Neural-network predictions for real and hypothetical materials

When Mo-site Re in tetragonal In2MoO6 [P4_2/mnm, #136] is calculated with ML-DD-RSH-CAM (remark: further charges may be stable), the transition level below conduction band (+1/0) is 0.7 eV.

When Sr-site Co in orthorhombic SrAgAsO4 [Cmcm, #63] is calculated with ML-hybrid DFT (HSE06) (remark: further charges may be stable), the transition level below conduction band (+1/0) is 2.5 eV.

We ran ML-hybrid DFT (HSE06) on In-site Sn in cubic NaIn12Sb3As9P5 [P-43m, #215] (remark: further charges may be stable) and found that its transition level below conduction band (+1/0) is 0.0 eV.

We ran ML-r²SCAN+rVV10 with HSE06 band edges on Y on Na's site in NaZnInS3 [Cm] (remark: further charges may be stable) and found that its transition level below conduction band (+1/0) is 0.2 eV.

When Ge-site Sb in orthorhombic SrCa3Ge2 [Pmc2_1, #26] is calculated with ML-hybrid DFT (HSE06) (remark: further charges may be stable), the transition level below conduction band (+1/0) is 0.0 eV.

When an O vacancy defect in rhombohedral Ba7Hf(BO3)6 [R-3, #148] is calculated with ML-r²SCAN with HSE06 band edges (remark: further charges may be stable), the transition level below conduction band (+1/0) is 2.5 eV.

When Te on Hg's site in HgCd2Te3 [Cmc21] is calculated with ML-DD-RSH-CAM (remark: further charges may be stable), the transition level below conduction band (+1/0) is 0.9 eV.

When O-site N in monoclinic Pb3GeO5 [P2_1, #4] is calculated with ML-r²SCAN with HSE06 band edges (remark: further charges may be stable), the transition level below conduction band (+1/0) is 2.9 eV.

When K-site Ba in hexagonal KFeO2 [P6_3/mmc, #194] is calculated with ML-hybrid DFT (HSE06) (remark: further charges may be stable), the transition level below conduction band (+1/0) is 0.3 eV.

When an As-on-Al antisite in orthorhombic In2Al3As5 [Cmc2_1, #36] is calculated with ML-r²SCAN with HSE06 band edges (remark: further charges may be stable), the transition level below conduction band (+1/0) is 1.0 eV.

When a Ni vacancy defect in wurtzite NiO is calculated with ML-hybrid DFT (HSE06) (remark: further charges may be stable), the transition level below conduction band (+1/0) is 2.7 eV.

We ran ML-hybrid DFT (HSE06) on In-site Sn in monoclinic In7GaO12 [C2/c, #15] (remark: further charges may be stable) and found that its transition level below conduction band (+1/0) is 0.0 eV.

When O-site I in cubic In2Ge2O7 [Fd-3m, #227] is calculated with ML-hybrid DFT (HSE06) (remark: further charges may be stable), the transition level below conduction band (+1/0) is 0.0 eV.

When a native P interstitial in tetragonal Ba4Ca2ZnSi2P12 [I-42d, #122] is calculated with ML-hybrid DFT (HSE06) (remark: further charges may be stable), the transition level below conduction band (+1/0) is 1.0 eV.

When a native S interstitial in cubic LiIn5S8 [F-43m, #216] is calculated with ML-r²SCAN with HSE06 band edges (remark: further charges may be stable), the transition level below conduction band (+1/0) is 0.8 eV.

When Te-site F in orthorhombic Rb2Te3 [Pnma, #62] is calculated with ML-hybrid DFT (HSE06) (remark: further charges may be stable), the transition level below conduction band (+1/0) is 0.9 eV.

When Zn-site Tm in trigonal Sr3Zn2Cu2As4 [P-3m1, #164] is calculated with ML-DD-RSH-CAM (remark: further charges may be stable; 4f levels left out), the transition level below conduction band (+1/0) is 0.0 eV.

We ran ML-hybrid DFT (HSE06) on an interstitial Cu atom in tetragonal SnO2 [P4_2/mnm, #136] (remark: further charges may be stable) and found that its transition level below conduction band (+1/0) is 0.0 eV.

We ran ML-DD-RSH-CAM on Zr-site Nb in triclinic Hf3ZrO8 [P-1, #2] (remark: further charges may be stable) and found that its transition level below conduction band (+1/0) is 2.3 eV.

We ran ML-r²SCAN with HSE06 band edges on O-site P in monoclinic SrCa4O5 [C2/m, #12] (remark: further charges may be stable) and found that its transition level below conduction band (+1/0) is 3.4 eV.

We ran ML-DD-RSH-CAM on interstitial H in Y2TeO6 [P212121] (remark: further charges may be stable) and found that its transition level below conduction band (+1/0) is 1.8 eV.

We ran ML-hybrid DFT (HSE06) on a Mg-on-As antisite in triclinic Mg2As2O7 [P-1, #2] (remark: further charges may be stable) and found that its transition level below conduction band (+1/0) is 3.9 eV.

When interstitial As in Ba2CdAs2 [Cmc21] is calculated with ML-hybrid DFT (HSE06) (remark: further charges may be stable), the transition level below conduction band (+1/0) is 0.6 eV.

When an interstitial H atom in tetragonal BaSnO3 [I4/mcm, #140] is calculated with ML-r²SCAN with HSE06 band edges (remark: further charges may be stable), the transition level below conduction band (+1/0) is 0.0 eV.

We ran ML-DD-RSH-CAM on O-site Fe in monoclinic TaON [P2_1/c, #14] (remark: further charges may be stable) and found that its transition level below conduction band (+1/0) is 1.4 eV.

We ran ML-r²SCAN with HSE06 band edges on B-site Si in rhombohedral BaHf(BO3)2 [R-3c, #167] (remark: further charges may be stable) and found that its transition level below conduction band (+1/0) is 2.9 eV.

We ran ML-r²SCAN+rVV10 with HSE06 band edges on Nd on S's site in Nd2Cd6S9 [P-31m] (remark: further charges may be stable; 4f levels left out) and found that its transition level below conduction band (+1/0) is 0.2 eV.

When Se-site Cl in monoclinic InSiSe3 [C2/m, #12] is calculated with ML-r²SCAN+rVV10 with HSE06 band edges (remark: further charges may be stable), the transition level below conduction band (+1/0) is 0.0 eV.

We ran ML-DD-RSH-CAM on S on P's site in Ca3Ge2P4 [P21/c] (remark: further charges may be stable) and found that its transition level below conduction band (+1/0) is 0.0 eV.

When Cd-site Bi in orthorhombic CdCaS2 [Pmn2_1, #31] is calculated with ML-DD-RSH-CAM (remark: further charges may be stable), the transition level below conduction band (+1/0) is 0.8 eV.

We ran ML-r²SCAN with HSE06 band edges on Mg-site Ba in orthorhombic Mg2Sb2O7 [Ibam, #72] (remark: further charges may be stable) and found that its transition level below conduction band (+1/0) is 2.6 eV.

We ran ML-r²SCAN+rVV10 with HSE06 band edges on P-site S in cubic Ga4NP3 [P-43m, #215] (remark: further charges may be stable) and found that its transition level below conduction band (+1/0) is 0.0 eV.